Estimates for ideal, clean interfaces

P-3m1 Ag2F(10-10) on I4/mmm In(101) / surrogate r2SCAN+rVV10 / work of separation 1.49 J/m²